Surrogate-model predictions for possibly hypothetical materials (not simulated directly)

Calculations on the K₂MgP₂Zn (1 3 0) surface (space group Ibam) with ML-r2SCAN+rVV10 yield a VBM depth below vacuum of 2.98 eV. With ML-DFT-r2SCAN, we obtain for the Cu₃Na₃S₈Ta₂ (0 0 1) surface (space group C2) an E_surf of 0.17 J m⁻².